Surrogate-model predictions for known or invented materials (not first-principles results):

Ag(001)/SrF₂(111) | ML-r2SCAN+rVV10 with HSE06 band edges | φ_Bn: 3.4 eV